Surrogate-model predictions.

When Ca2Al4Ni4Ir6Pd (space group Fmmm, orthorhombic) is calculated with ML-r²SCAN, the E_form is -0.55 eV per atom.
When TlCuInO4 (space group P21/m, monoclinic) is calculated with ML-r²SCAN, the E_form is -1.11 eV per atom.
When non-crystalline Bi2O3-Al2O3-Nb2O5 (molar ratio 69:20:11) is calculated with ML-r2SCAN with HSE06's shift (remark: a learned potential made the glass; this method failed a lab check), the predicted Tauc gap energy E_T is 3.40 eV.
We ran ML-r2SCAN+rVV10 on non-crystalline As41S36Ga23 (remark: a learned potential made the glass) and found that its mass per unit volume is 3.99 g/cc.
We ran ML-r2SCAN+rVV10 on ZrNi3(10-10)/Cu2SiSe3(010) (remark: this method failed a lab check) and found that its work of separation (WoS) is 2.54 J m-2.
When Al3Sc(111) on Si-ended RuSi(111) (caesium chloride structure) is calculated with ML-r2SCAN+rVV10 (remark: this method failed a lab check), the interfacial cleavage energy is 2.73 J m-2.
We ran ML-r2SCAN+U and HSE06 on Ta2Mn2Ni3O11 (space group I41/a, tetragonal) and found that its ε(0) is 20.6.
We ran ML-r2SCAN with hybrid band edges on the a-Ta0.7Si0.3O2.35/SiGe interface (remark: a learned potential made the glass; this method failed a lab check) and found that its conduction band offset (barrier for electrons) is 1.13 eV.